| compound | symmetry | case | functional | remark | ε(−/0) − Ev [eV] |
|---|---|---|---|---|---|
| InBiBa₂S₅ | Cmc2₁, No. 36 | substitutional P impurity at the S site (P_S) | ML-DD-RSH-CAM | further charges may be stable | 0.84 |